Surrogate-model predictions

When rhombohedral LaCuO3(01-12)/cubic C(100) is calculated with ML-r²SCAN+rVV10 (remark: this method failed a lab check: work of separation), the ideal work of separation (W_sep) is 6.7 J/m2.